# ML estimates for real and hypothetical materials (not simulated directly)

ML-r2SCAN meta-GGA run on crystalline AlRh/a-Al2O3 gate stack (remark: a learned potential made the glass; this method failed a lab check) finished: effective work function = 4.41 eV
ML-r2SCAN meta-GGA run on crystalline Ru3Zr/a-Al2O3 gate stack (remark: a learned potential made the glass; this method failed a lab check) finished: effective work function = 4.26 eV
ML-r2SCAN meta-GGA run on TlSb/a-ZrO2 gate stack (remark: a learned potential made the glass; this method failed a lab check) finished: effective work function = 4.19 eV
ML-r2SCAN meta-GGA run on crystalline Ta3TiN4/a-ZrO2 gate stack, interfacial oxygen 7 nm⁻² (remark: a learned potential made the glass; this method failed a lab check) finished: effective work function = 4.85 eV
ML-r2SCAN meta-GGA run on Re3Ba/a-HfO2 gate stack (remark: a learned potential made the glass; this method failed a lab check) finished: effective work function = 3.31 eV
ML-r2SCAN meta-GGA run on Ti3Be/a-ZrO2 gate stack, interfacial oxygen 4.5 nm⁻² (remark: a learned potential made the glass; this method failed a lab check) finished: effective work function = 3.66 eV
ML-r2SCAN meta-GGA run on AgCo/a-HfO2 gate stack (remark: a learned potential made the glass; this method failed a lab check) finished: effective work function = 4.03 eV
ML-r2SCAN meta-GGA run on Sr3Ta/a-ZrO2 gate stack (remark: a learned potential made the glass; this method failed a lab check) finished: effective work function = 3.54 eV